Output of a DFT surrogate for real and hypothetical materials:

ML-r2SCAN+rVV10 gives single-layer WSe2 on an Ag(111) electrode an unrelaxed W_sep of 0.64 J/m².

ML-r2SCAN+rVV10 with HSE06 band edges predicts that PbF2(110) covered by Pt2Si(112) (remark: this method failed a lab check) has a Schottky barrier to the conduction band of 2.46 eV.

ML-r2SCAN gives the (01-11) surface of MgBeBN (space group P-3m1) a γ_surf of 1.49 J/m².

ML-HSE06 gives triclinic BiCs4Sb3 (space group No. 2) an optical dielectric constant of 6.84.

ML-HSE06+SOC gives the Al0.5In0.5As–GaP heterointerface, strained to In0.375Al0.625As (001) (remark: this method failed a lab check) a band offset VBM(In0.5Al0.5As) − VBM(GaP) of -0.16 eV.

ML-HSE06 predicts that melt-quenched amorphous Ga13Sb4Se44S39 (at.%) (remark: a learned potential made the glass) has an estimated E_g excluding tail states of 1.87 eV.

ML-r2SCAN gives a (01-18)-oriented surface of rhombohedral Co9Ta2La (space group No. 166) a γ_surf of 2.09 J/m².

ML-r2SCAN gives monoclinic Cd8Te3WS4O28 (space group No. 4) a m_h* of 12.7 m₀.

ML-HSE06 gives tetragonal Pa2ScYO8 (space group No. 123) an optical dielectric constant of 4.75.

ML-r2SCAN predicts that Sr3HfTi2O9 (space group P-3m1) has an estimated energy band gap of 2.72 eV.

ML-HSE06 predicts that a V_{F} center in trigonal PdLiRbF6 (space group No. 149) (remark: further charges may be stable) has a donor level (+1/0) above E_v of 1.45 eV.

ML-r2SCAN+rVV10 predicts that melt-quenched amorphous Lu0.82Al0.18O0.35N0.77 (remark: a learned potential made the glass) has an E_form of -2.16 eV per atom.